- Hf3In5Si2Ge6 in P3m1: ML-r2SCAN vibrational free energy at 100 K 19 meV/atom